- AgPd2S3 (P-3m1), S on Ag's site: ML-r2SCAN+rVV10 with HSE06 band edges (remark: further charges may be stable) charge-state transition level (+1/0) referenced to the VBM 0.5 eV
- tetragonal ScCrPt<sub>4</sub>Ga<sub>2</sub> (P4/mmm), (112) surface: ML-RPBE E<sub>ad</sub> of N using RPBE 0.1 eV